Surrogate-model predictions

polar orthorhombic HfO2, complex of Na on the Hf site and Si substituting for Hf | estimated HSE06 (remark: shallow levels aren't counted) | transition level above valence band (0/-1): 1.03 eV